I3N [Ia-3, no. 206] was studied in ML-r2SCAN+rVV10, where its mean phonon frequency equals 166 cm-1.

Ca2Cu3O6Se3Sr4 [R3m, no. 160] was studied in ML-r2SCAN, where its mean phonon frequency equals 221 cm-1.

Within ML-r2SCAN, S2SeSm2 [P2_1/c, no. 14] is found to have a mean phonon frequency of 163 cm-1.

Within ML-r2SCAN+U, BaZr2O5 [Pmmn] is found to have a mean phonon frequency of 322 cm-1.

Ba4BrIN2 [R-3m, no. 166] was studied in ML-r2SCAN, where its mean phonon frequency equals 124 cm-1.

half-Heusler FeTeZr was studied in ML-r2SCAN, where its mean phonon frequency equals 189 cm-1.

Ba2F6Ni [P2_1/c, no. 14] was studied in ML-r2SCAN+U, where its mean phonon frequency equals 218 cm-1.

Within ML-r2SCAN+rVV10, AgIn3As2O2 [P-4m2] is found to have a mean phonon frequency of 190 cm-1.

Within ML-r2SCAN, As6BeO24Ti4 [R-3, no. 148] is found to have a mean phonon frequency of 432 cm-1.

As3O9Ru [P2_1, no. 4] was studied in ML-r2SCAN, where its mean phonon frequency equals 418 cm-1.

AgCe2Mn2NiO8 [P3m1, no. 156] was studied in ML-r2SCAN+U, where its mean phonon frequency equals 296 cm-1.

Zn3O2(CO3) [C2] was studied in ML-r2SCAN+U, where its mean phonon frequency equals 449 cm-1.

Within ML-r2SCAN, Ba16P11IrAu2Se [Pc] is found to have a mean phonon frequency of 117 cm-1.

Within ML-r2SCAN, Hf2LaRh [Cmcm, no. 63] is found to have a mean phonon frequency of 103 cm-1.

InP2S8V [C2/m, no. 12] was studied in ML-r2SCAN+U, where its mean phonon frequency equals 257 cm-1.

Within ML-r2SCAN, B6Hf2W [P6/mmm, no. 191] is found to have a mean phonon frequency of 466 cm-1.